Machine-learning estimates, not calculations

Calculations on vacancy-assisted diffusion of substitutional rhenium on zirconium sites in tetragonal zirconium dioxide [P4₂/nmc] (q = -1) with estimated HSE06 yield a migration barrier of 3.51 eV.
Calculations on vacancy-assisted diffusion of substitutional sulfur on oxygen sites in bixbyite scandia [Ia-3] (q = +2) with ML-estimated r2SCAN yield a migration barrier of 1.8 eV.
Calculations on vacancy-assisted diffusion of substitutional titanium on silicon sites in diamond-cubic silicon [Fd-3m] (q = 0) with ML-estimated r2SCAN yield a migration barrier of 1.76 eV.
Calculations on Pdᵢ diffusion in rhombohedral yttrium oxyfluoride [R-3m] (q = 0) with ML-estimated r2SCAN yield a migration barrier of 1.18 eV.
With estimated r2SCAN, we obtain for N migration by the interstitial mechanism in HfO2 [Pca21] (polar orthorhombic, charge -3) a migration barrier of 1.33 eV.
Calculations on O migration by the vacancy mechanism in SiC [F-43m] (3C, on Si's site, paired with a vacancy of Si, charge 0) with ML-predicted r2SCAN yield a migration barrier of 6.81 eV.
Calculations on interstitial vanadium diffusion in zinc blende cadmium telluride [F-43m] (q = 0) with ML-estimated r2SCAN yield a migration barrier of 0.79 eV.
With ML-HSE06, we obtain for vacancy-assisted diffusion of substitutional iodine on oxygen sites in rutile stannic oxide [P4₂/mnm] (q = +3) a migration barrier of 2.48 eV.
With ML-estimated r2SCAN, we obtain for Scᵢ diffusion in garnet Y₃Al₅O₁₂ [Ia-3d] (q = +3) a migration barrier of 1.11 eV.
With ML-HSE06, we obtain for Hfᵢ diffusion in cuprite copper(I) oxide [Pn-3m] (q = +2) a migration barrier of 0.99 eV.
Calculations on vacancy-assisted diffusion of substitutional tantalum on gallium sites in zinc blende gallium(III) phosphide [F-43m] (q = -1) with surrogate r2SCAN yield a migration barrier of 2.18 eV.
Calculations on Geᵢ diffusion in corundum aluminum oxide [R-3c] (q = +2) with ML-estimated HSE06 yield a migration barrier of 2.31 eV.